A fitted model's guesses for real and hypothetical materials (not first-principles results):

ML-r2SCAN+U+rVV10 and HSE06 run on Ti2NiI2Br4 in P-1 finished: static dielectric constant ε_0 = 6.33
ML-r2SCAN+rVV10 run on AcPbO2Br in I4mm finished: formation enthalpy = -2.54 eV per atom
ML-HSE06 hybrid DFT run on BaMn2P4O14 in P-1 finished: electronic dielectric constant = 2.93
ML-r2SCAN meta-GGA run on Nb27Ti3Ge6C4(1-10) in P1 finished: workfunction = 3.77 eV
ML-r2SCAN+U run on BWO4 in Cmmm, B and W on each other's sites, charge: 0 finished: formation energy of a close antisite pair = 2.87 eV
ML-r2SCAN meta-GGA run on InCuSbO4 in Imma finished: bulk modulus B_0 = 130 GPa
ML-r2SCAN meta-GGA run on CaSi2O4(OH)·H2O in Fdd2 finished: bulk modulus B_0 = 72 GPa
an ML model of a dielectric-dependent hybrid + SOC run on SrSnO3/Sr0.5Pb0.5SnO3 heterojunction on a (001) LaInO3 substrate (remark: this method failed a lab check) finished: E_v(first layer) - E_v(second layer) = -0.96 eV
ML-r2SCAN meta-GGA run on Na6TeO6 in R-3 finished: conduction-band effective mass = 0.45 mₑ
ML-r2SCAN meta-GGA run on Sn15Zn2AlBa18(13-1) in C2/m finished: r2SCAN-calculated adsorption energy E_ads for CH3 = 0.15 eV
ML-HSE06 hybrid DFT run on Al2NbTi6Sc3N12 in I4/mmm finished: estimated band gap E_g = 0.00 eV
ML-r2SCAN meta-GGA run on Al2Ba3P4(021) in Pnma finished: E_surf = 0.63 J/m²
ML-r2SCAN meta-GGA run on InSc4La2H3N8 in Fddd finished: estimated band gap E_g = 1.23 eV
ML-r2SCAN meta-GGA run on ScP/O-terminated diamond(001) finished: specific interface energy γ_i = -3.79 J/m²
ML-r2SCAN meta-GGA run on amorphous Ti72Ge28 oxide (remark: a learned potential made the glass) finished: DC dielectric constant = 19.4
ML-r2SCAN+rVV10 run on Rb3La2HfScS8 in R-3m finished: conduction-band effective mass = 0.81 mₑ
ML-r2SCAN meta-GGA run on Al5Lu3O12 garnet finished: shear modulus G = 116 GPa
ML-r2SCAN+rVV10 run on NiAl(110) coating on monoclinic tungsten trioxide-structured WO3(001) (remark: this method failed a lab check) finished: separation work = 0.94 J/m²
ML-r2SCAN meta-GGA run on amorphous SiO2–HfO2 dielectric stack incorporating a layer of Ho–Ag–O with cation fractions of 75% Ho and 25% Ag (remark: a learned potential made the glass; this method failed a lab check; the HfO2 is largely crystalline) finished: ΔV_T = -0.659 V
ML-HSE06 hybrid DFT run on Ti3CoLa2O10 in I-4m2 finished: electronic dielectric constant = 4.88
ML-r2SCAN+U run on Zn3Mn5O8 in P21 finished: shear modulus G = 30.5 GPa
ML-r2SCAN meta-GGA run on HfTi2Mn9 in C2/m finished: plasma frequency ω_p = 1.38 eV
ML-r2SCAN+rVV10 run on bilayer VSe2Cl2 (remark: this method failed a lab check) finished: work of adhesion (W_ad) = 0.232 J/m²
ML-r2SCAN meta-GGA run on In2CuSi2N5 in Pnma finished: estimated band gap E_g = 0.83 eV
ML-r2SCAN with HSE06 band edges run on LaSbO4 in P21/c, N substituting for Sb (N_Sb) (remark: further charges may be stable) finished: acceptor level (0/-1) above E_v = 2.56 eV
ML-r2SCAN with HSE06's shift run on non-crystalline Zn0.54Hf0.22W0.16Ge0.08Ox (remark: a learned potential made the glass; this method failed a lab check) finished: estimated Tauc gap energy E_T = 4.05 eV
ML-r2SCAN+rVV10 run on Al(100)/1L-WSSe (S side down) finished: unrelaxed work of separation W_sep = 0.39 J/m²
ML-HSE06 hybrid DFT run on SrCdZn2Se4 in I-42m finished: estimated band gap E_g = 2.04 eV
ML-r2SCAN with HSE06 band edges run on WB2/BAs(110) (remark: this method failed a lab check) finished: φ_Bn = 1.34 eV
ML-r2SCAN+rVV10 run on RuO2(101) grown on MnAl(001) (remark: this method failed a lab check) finished: ideal work of separation (W_sep) = 4.31 J/m²
ML-r2SCAN with HSE06 band edges run on TaAlO4 in C2/m, F substituting for O (F_O) (remark: further charges may be stable) finished: donor level (+1/0) above E_v = 4.75 eV
an ML model of a learned potential run on non-crystalline silicon tantalum titanium oxynitride (Si0.63Ta0.32Ti0.05O1.103N0.705) finished: ρ_mass = 4.50 g/cc